Estimated by a model fitted to DFT

Within ML-HSE06, an empty O lattice site adjacent to P occupying one Hf site in polar orthorhombic HfO2 (remark: shallow levels aren't counted) is found to have a thermodynamic +3/+1 level above the valence band of 3.66 eV.